Estimated by a model fitted to DFT

We ran ML-estimated HSE06 on Sc on Zr's site next to a vacancy of Zr in monoclinic ZrO2 [P21/c] (remark: shallow levels aren't counted) and found that its triple acceptor level (−2/−3) above Ev is 2.16 eV.

When the Lu_Hf-N_i associate in ferroelectric orthorhombic hafnium(IV) oxide is calculated with ML-predicted HSE06 (remark: shallow levels aren't counted), the acceptor level (0/−1) above Ev is 2.77 eV.

We ran surrogate HSE06 on Hf on Zn's site next to interstitial F in InGaZnO4 [P2/m] (an ordered alloy) (remark: shallow levels aren't counted) and found that its double donor level (+2/+1) above Ev is 0.24 eV.

When Al on Ga's site next to Cl on N's site in wurtzite GaN [P63mc] is calculated with surrogate HSE06 (remark: shallow levels aren't counted), the transition level (+2/0) above Ev is 2.97 eV.

We ran surrogate HSE06 on Ge on Al's site next to Na on Al's site in wurtzite AlN [P63mc] (remark: shallow levels aren't counted) and found that its donor level (+1/0) above Ev is 0.76 eV.

When the N_C-O_Si associate in 4H-carborundum [P6_3mc] is calculated with surrogate HSE06 (remark: shallow levels aren't counted), the double donor level (+2/+1) above Ev is 0.38 eV.

We ran estimated HSE06 on Zn on In's site next to interstitial C in bixbyite In2O3 [Ia-3] (remark: shallow levels aren't counted) and found that its transition level (+3/+1) above Ev is 2.34 eV.

When the B_Sn-Zn_Sn associate in romarchite (tin(II) oxide) is calculated with ML-estimated HSE06 (remark: shallow levels aren't counted), the acceptor level (0/−1) above Ev is 0.21 eV.